Estimates, from a fitted model

Columns: ML-estimated direct gap [eV]; ML-estimated total thermal conductivity [W/(m K)]
KAgS is 2.22, 1.07
N2 Na2 Pd1 is 1.83, 5.2
Ag2 Cs2 In2 S4 Te1 is 2.33, 0.407
H2 O3 Pt1 is 2.79, 8.2
Ge2Ga2S5 is 2.53, 2.30
Te₀.₉₅Se₀.₀₅ [P3₁21] is 0.53, 1.45
C2 Li1 N4 Y1 is 4.82, 6.0
K6VCl5 is 2.62, 1.77
O2 Te1 Y2 is 2.89, 5.01
BiSe₀.₁₇S₀.₈₃I is 1.54, 0.63
ScAg7Hg3S8 is 1.51, 0.259
Ba₀.₁O₃Sr₀.₉Ti is 3.70, 6.5
Ge0.9In0.1S is 1.78, 1.05
Mg4Ge4Os is 0.84, 2.96
Ag1 Bi1 Br3 Cs2 I3 [Fm3̄m] is 2.22, 0.303
B2 Ca3 Hf3 N10 Sr3 is 2.59, 3.02
silicon monoselenide is 1.90, 7.0
K3B3Se10 is 2.55, 1.13
AgH₄CON₂Cl is 4.89, 0.73
GeS₀.₀₂Se₀.₉₈ is 1.20, 1.70
Co1 K3 O3 [P2₁/c] is 2.26, 1.55
Br1 Ga1 S1 is 3.86, 2.19
Cd₀.₆₅Zn₀.₅S₀.₅Se₀.₃₅ is 2.02, 1.81
In6 Si1 Te10 is 1.28, 0.66